Cd<sub>0.125</sub>Mg<sub>0.875</sub>Se/InAs heterostructure, strained to AlSb (110)
functional: ML-HSE06+SOC
remark: this method failed a lab check
valence band discontinuity ΔE<sub>v</sub> (positive if higher in the first layer): -1.6 eV

GaSb/AlAs0.6875P0.3125 on GaAs(001)
functional: ML-HSE06+SOC
remark: this method failed a lab check
valence band discontinuity ΔE<sub>v</sub> (positive if higher in the first layer): 1.8 eV

Al0.1875Ga0.8125Sb/Cd0.625Mg0.375S0.0625Se0.9375 on GaSb(001)
functional: ML-HSE06+SOC
remark: this method failed a lab check
valence band discontinuity ΔE<sub>v</sub> (positive if higher in the first layer): 1.7 eV

Sn/Si<sub>0.8125</sub>Ge<sub>0.1875</sub> heterostructure, strained to Ge (110)
functional: ML-HSE06+SOC
remark: this method failed a lab check
valence band discontinuity ΔE<sub>v</sub> (positive if higher in the first layer): 0.7 eV

Si0.03125Ge0.96875/Si0.15625Ge0.71875Sn0.125 on Si0.03125Ge0.96875(001)
functional: ML-HSE06+SOC
remark: this method failed a lab check
valence band discontinuity ΔE<sub>v</sub> (positive if higher in the first layer): -0.1 eV

In0.1875Al0.125Ga0.6875Sb/In0.6875Al0.3125As0.25Sb0.75 on InAs(110)
functional: ML-HSE06+SOC
remark: this method failed a lab check
valence band discontinuity ΔE<sub>v</sub> (positive if higher in the first layer): 0.1 eV

In0.5625Ga0.4375As/AlP on GaP0.1875Sb0.8125(001)
functional: ML-HSE06+SOC
remark: this method failed a lab check
valence band discontinuity ΔE<sub>v</sub> (positive if higher in the first layer): 0.5 eV

Al0.8125Ga0.1875P/GaAs0.75Sb0.25 on Zn0.375Mg0.625S(110)
functional: ML-HSE06+SOC
remark: this method failed a lab check
valence band discontinuity ΔE<sub>v</sub> (positive if higher in the first layer): -1.5 eV

In0.625Ga0.375As/In0.5625Al0.4375As0.5625P0.4375 on GaSb(001)
functional: ML-HSE06+SOC
remark: this method failed a lab check
valence band discontinuity ΔE<sub>v</sub> (positive if higher in the first layer): 0.3 eV

In0.4375Ga0.5625As0.1875P0.8125/In0.375Ga0.625P on GaAs(001)
functional: ML-HSE06+SOC
remark: this method failed a lab check
valence band discontinuity ΔE<sub>v</sub> (positive if higher in the first layer): 0.1 eV

In<sub>0.0625</sub>Ga<sub>0.9375</sub>As/In<sub>0.5</sub>Al<sub>0.375</sub>Ga<sub>0.125</sub>As heterostructure, strained to AlAs<sub>0.1875</sub>Sb<sub>0.8125</sub> (110)
functional: ML-HSE06+SOC
remark: this method failed a lab check
valence band discontinuity ΔE<sub>v</sub> (positive if higher in the first layer): 0.3 eV

In<sub>0.75</sub>Al<sub>0.25</sub>As/In<sub>0.25</sub>Al<sub>0.75</sub>As<sub>0.5</sub>Sb<sub>0.5</sub> heterostructure, strained to In<sub>0.1875</sub>Al<sub>0.8125</sub>Sb (001)
functional: ML-HSE06+SOC
remark: this method failed a lab check
valence band discontinuity ΔE<sub>v</sub> (positive if higher in the first layer): -0.1 eV